Values estimated by a neural network

ML-r2SCAN with HSE06 band edges run on Bi12SiO20 (P63mc), Si vacancy, in the growth that favours it most (remark: further charges may be stable) finished: E_form at the VBM (q = 0) = 3.59 eV
ML-r2SCAN with HSE06 band edges run on Ca3SeS2 (P-3m1), S on Se's site, in the growth that favours it most (remark: further charges may be stable) finished: E_form at the VBM (q = 0) = -0.04 eV
ML-r2SCAN+rVV10 with HSE06 band edges run on AgBa2Sb (Fm-3m, No. 225), point defect C(Sb), growth conditions giving the lowest defect formation energy (remark: further charges may be stable) finished: E_form at the VBM (q = 0) = 4.03 eV
ML-r2SCAN+rVV10 with HSE06 band edges run on NaPrTe2 (Fd-3m), H on Te's site, in the growth that favours it most (remark: further charges may be stable) finished: E_form at the VBM (q = 0) = 2.13 eV